About these data: all values are estimated by a machine-learned model of the named method and are neither calculated nor measured. Some random noise has been added.

Within the estimated HSE06 approximation, the pair stabilization energy (energy saved by combining two neutral defects into a neutral complex) for S at an interstitial site in the first coordination shell of the Pt-on-Ge substitution in SiGe (F-43m) takes the value 0.4 eV.
Result for one Cd atom in place of a host Ge atom and a single In atom replacing Ge side by side in SiGe, ordered as zinc blende (the real alloy is random) (remark: all defects neutral), estimated HSE06 level, pairwise binding energy: about 0.6 eV.
What does estimated HSE06 give for the neutral-state binding energy of La occupying one Ge site immediately neighbouring the N_Ge substitutional defect in SiGe, ordered as zinc blende (the real alloy is random)? about 3.1 eV.
Density functional theory with estimated HSE06 puts the pair stabilization energy (energy saved by combining two neutral defects into a neutral complex) for the Mn_i defect next to an interstitial H atom in SiGe, ordered as zinc blende (the real alloy is random) at 1.64 eV.
For Fe at an interstitial site as a nearest neighbour of an interstitial Hf atom in silicon, estimated HSE06 gives the pair binding energy (neutral charge states, negative if unbound) as 1.1 eV.
The pairing energy (isolated neutral defects minus neutral pair, positive if bound) that estimated HSE06 assigns to one W atom in an interstitial position and the Ca-on-Si substitution on neighbouring sites in SiGe is 2.26 eV.
